Estimates, from a fitted model

For each compound: ML-estimated bandgap [electronvolts]; ML-estimated formation enthalpy [eV/atom]; ML-estimated volume per atom [Å³ per atom]; ML-estimated maximum zone-centre phonon frequency [cm⁻¹]
Ge0.969Ga0.026Mo0.0046W0.0004O2 | 4.67, -1.95, 12.2, 938
BaZnSiO4 (P212121) | 5.66, -2.96, 14.3, 977
Sr2Mn0.7ZnCu1.3Se2O2 | 1.87, -1.79, 17.3, 471
P0.9Si0.1 | 1.54, -0.12, 20, 615
Na8N2S | 1.51, -0.37, 21, 433
Cd0.05Fe0.95Br2 | 3.98, -0.84, 26, 247
Cs2SnGe0.94Si0.06Br6 (Pm-3m, cubic) | 1.91, -1.31, 37, 176
Bi2N4O13 | 3.64, -0.53, 13.3, 1607
Cs2SI5.7Br0.3 | 1.63, -0.77, 42, 264
Pb4P2(Se2O7)3 (Fdd2) | 4.32, -1.36, 14.8, 1015
GaSe2 | 1.96, -0.61, 25, 307
Ta2Si3AgSe12 | 1.31, -0.61, 25, 471
Bi3Si5N9O | 2.71, -0.79, 13.1, 1081
AgAsBr2 | 1.98, -0.38, 27, 227
NiGeLa2O6 | 3.26, -2.83, 11.9, 730
Al0.98In0.02As0.059Sb0.941 (F-43m, cubic) | 1.58, -0.27, 29, 345
LaMnTe0.7W0.3O | 0.57, -1.97, 20, 469
Pr2YbClO4 | 3.10, -3.57, 16.8, 594
Cu6PSe5Br | 1.68, -0.27, 19.7, 381
KSrC0.97Ag0.03O3F | 5.60, -2.62, 16.0, 1460
GaSb0.2As0.8 | 0.96, -0.36, 24, 264
Fe3TeO6 | 2.31, -1.50, 12.3, 808
SiH11C5NF0.05O0.95 | 6.00, -0.34, 10.0, 3265
LiSrO2 (R-3m) | 3.82, -2.37, 12.9, 611
BO8Sb2Y | 3.63, -2.37, 12.0, 1091
Mn0.9Fe0.1C2S2N2 | 3.83, -0.02, 18.3, 2001
Li2CsSb | 1.40, -0.64, 30, 354
HgHf2GdCsSe7 | 1.46, -1.45, 29, 260
Ca2SmBr7 | 5.06, -2.29, 33, 215
Rh2SrO4 | 1.69, -1.67, 11.6, 609
RbBi3O5 | 2.71, -1.37, 19.0, 644
Cs2SnBr0.5Cl5.5 | 4.21, -1.78, 31, 315